Machine-learning estimates, not calculations

| Formula | Symmetry | Case | Method | Result |
|---|---|---|---|---|
| quartz (SiO2) | P3221, trigonal | Sb-Li pair (Sb_Si–Li_i) | estimated hybrid DFT (HSE06) | binding energy E_b (neutral defects, isolated defects minus complex) 4.45 eV |
| α-Ge | - | Sn-N pair (Sn_Ge–N_i) | ML-estimated hybrid DFT (HSE06) | binding energy E_b (Fermi level at the valence band maximum, isolated defects minus complex) 0.22 eV |
| monoclinic HfO2 | P21/c | In on Hf's site next to interstitial Na | surrogate hybrid DFT (HSE06) | binding energy E_b (Fermi level at the host's own trapped hole's level, isolated defects minus complex) 0.02 eV |
| monoclinic ZrO2 | P21/c, monoclinic | Nb-Se pair (NbZr–SeO) | estimated hybrid DFT (HSE06) | binding energy E_b ((Nb_Zr-Se_O)[5+] formed from Nb_Zr[+] + Se_O[4+], isolated defects minus complex) -0.47 eV |
| cubic GaSb | - | Y-Zn pair (YGa–ZnGa) | estimated hybrid DFT (HSE06) | binding energy E_b ((Y_Ga-Zn_Ga)[-] formed from Y_Ga[0] + Zn_Ga[-], isolated defects minus complex) 0.01 eV |
| alpha-Al2O3 | R-3c | Sr on Al's site next to a vacancy of Al | estimated hybrid DFT (HSE06) | binding energy E_b ((Sr_Al-Va_Al)[2-] formed from Sr_Al[-] + Va_Al[-], isolated defects minus complex) 1.49 eV |
| hexagonal GaN | - | As-Se pair (AsN–SeN) | surrogate hybrid DFT (HSE06) | binding energy E_b ((As_N-Se_N)[2+] formed from As_N[+] + Se_N[+], isolated defects minus complex) -0.12 eV |
| sinoite (Si2N2O) | - | F-Mg pair (FO–MgSi) | surrogate hybrid DFT (HSE06) | binding energy E_b (neutral defects, isolated defects minus complex) 5.51 eV |
| diamond cubic Si | Fd-3m, cubic | Al-Cl pair (AlSi–ClSi) | ML-predicted hybrid DFT (HSE06) | binding energy E_b (Fermi level at the conduction band minimum, isolated defects minus complex) 1.33 eV |
| 4H-SiC | P63mc | Ga on Si's site next to Pt on Si's site | estimated hybrid DFT (HSE06) | binding energy E_b (Fermi level at the valence band maximum, isolated defects minus complex) 0.6 eV |
| 2H-WS2 | P63/mmc, hexagonal | Ti-Li pair (Ti_W–Li_i) | ML-estimated hybrid DFT (HSE06) | binding energy E_b (Fermi level at the conduction band minimum, isolated defects minus complex) 1.03 eV |
| bixbyite In2O3 | Ia-3 | Si on O's site next to interstitial O | estimated hybrid DFT (HSE06) | binding energy E_b (Fermi level in the middle of the gap, isolated defects minus complex) 3.32 eV |
| ZnTe | F-43m | La on Zn's site next to O on Te's site | ML-estimated hybrid DFT (HSE06) | binding energy E_b (neutral defects, isolated defects minus complex) 0.65 eV |
| β-Si3N4 | - | Sn-Sn pair (SnSi–SnSi) | ML-hybrid DFT (HSE06) | binding energy E_b ((Sn_Si-Sn_Si)[2-] formed from Sn_Si[2-] + Sn_Si[0], isolated defects minus complex) 0.15 eV |
| zinc blende SiGe | - | B-Y pair (BSi–YSi), ordered alloy structure | surrogate hybrid DFT (HSE06) | binding energy E_b (Fermi level in the middle of the gap, isolated defects minus complex) -0.01 eV |
| hexagonal La2O3 | - | C-vacancy pair (CLa–VO) | ML-estimated hybrid DFT (HSE06) | binding energy E_b ((C_La-Va_O)[2-] formed from C_La[3-] + Va_O[+], isolated defects minus complex) 1.69 eV |